Machine-learning estimates, not calculations

- carborundum (SiC) (F$\bar{4}$3m), V$_{C}$-mediated Na$_{C}$ diffusion, 3C, charge state +1: ML-estimated r²SCAN migration barrier 5.4 eV
- lanthanum aluminium oxide (LaAlO$_3$) (R$\bar{3}$c), Fe$_{i}$ diffusion, rhombohedral, charge state +1: ML-HSE migration barrier 1.86 eV
- yttrium oxide fluoride (YOF) (R$\bar{3}$m), Re$_{i}$ diffusion, rhombohedral, charge state +3: surrogate r²SCAN migration barrier 2.29 eV
- hafnium(IV) silicate (HfSiO$_4$) (I4$_1$/amd), N$_{i}$ diffusion, zircon-type, charge state -1: ML-HSE migration barrier 1.41 eV
- indium monophosphide (InP) (F$\bar{4}$3m), V$_{In}$-mediated W$_{In}$ diffusion, zinc-blende, charge state 0: ML-r²SCAN migration barrier 2.16 eV
- aluminium arsenide (AlAs) (F$\bar{4}$3m), V$_{As}$-mediated Si$_{As}$ diffusion, zinc-blende, charge state 0: ML-predicted HSE migration barrier 2.57 eV
- gallium mononitride (GaN) (P6$_3$mc), Te$_{i}$ diffusion, wurtzite, charge state 0: ML-r²SCAN migration barrier 1.15 eV
- germanium(IV) oxide (GeO$_2$) (P4$_2$/mnm), V$_{O}$-mediated S$_{O}$ diffusion, rutile, charge state 0: ML-estimated r²SCAN migration barrier 3.71 eV
- Y2O3 (Ia-3), Si migration by the interstitial mechanism, bixbyite, charge +2: ML-HSE migration barrier 1.59 eV
- Ge (Fd-3m), Re migration by the vacancy mechanism, diamond-cubic, on Ge's site, paired with a vacancy of Ge, charge -1: surrogate r²SCAN migration barrier 1.71 eV
- ZnO (P63mc), Ge migration by the interstitial mechanism, wurtzite, charge 0: estimated HSE migration barrier 0.86 eV
- zinc monoselenide (ZnSe) (F$\bar{4}$3m), V$_{Se}$-mediated F$_{Se}$ diffusion, zinc-blende, charge state +1: surrogate HSE migration barrier 2.29 eV